Estimated by a model fitted to DFT

crystal	theory	remark	interfacial work of separation [J/m2]
CsCl-type YAg(100) grown on rhombohedral InSe(0001)	estimated r2SCAN+rVV10	this method failed a lab check: work of separation	2.48
orthorhombic Al4CO4(010) grown on zircon-type HfSiO4(110)	estimated r2SCAN+rVV10	-	1.42
Im-3m Nb(100) on Pm-3m MgAg(111)	estimated r2SCAN+rVV10	-	2.89
tetragonal Mo2B(101) grown on rhombohedral ZnSnF6(01-12)	estimated r2SCAN+rVV10	this method failed a lab check: work of separation	1.67
Re(0001) on a Zr-terminated aluminium diboride-type ZrB2(0001) substrate	estimated r2SCAN+rVV10	this method has passed no lab check, and failed one on pairs that react	4.93
Al(001) on a ZrO2(111) (baddeleyite type) substrate	estimated r2SCAN+rVV10	this method failed a lab check: a work of adhesion's change between two substrates	1.07
tetragonal BPO4(100) grown on rhombohedral KErTe2(10-14)	estimated r2SCAN+rVV10	-	0.49
face-centered cubic Pt(110) grown on trigonal La2O2Se(0001)	estimated r2SCAN+rVV10	this method failed a lab check: work of separation	1.72
hexagonal LaZn5(10-10) grown on rhombohedral As(0001)	estimated r2SCAN+rVV10	-	1.4
tetragonal NbPd3(001) grown on orthorhombic ZnCl2(100)	estimated r2SCAN+rVV10	this method failed a lab check: work of separation	1.52
MgCu2-type HfMo2(110) grown on defect chalcopyrite ZnAl2Se4(100)	estimated r2SCAN+rVV10	this method failed a lab check: work of separation	1.9
cubic RuSi(100) grown on tetragonal Sr4As2O(001)	estimated r2SCAN+rVV10	-	1.93